Machine-learning estimates, not calculations

crystal, method, remark, work of separation [J/m²]
Cmcm YSi(010) on I4/mcm Ta2Ni(110), ML-r2SCAN+rVV10, -, 3.4
rhombohedral PtTe(0001) with a tetragonal Ta2Se(001) overlayer, ML-r2SCAN+rVV10, -, 0.5
rhombohedral ZnPtF6(01-12) with a tetragonal W5Si3(101) overlayer, ML-r2SCAN+rVV10, this method failed a lab check: work of separation, 3.7
cubic HfB12(110) with a tetragonal CoPt(100) overlayer, ML-r2SCAN+rVV10, -, 4.9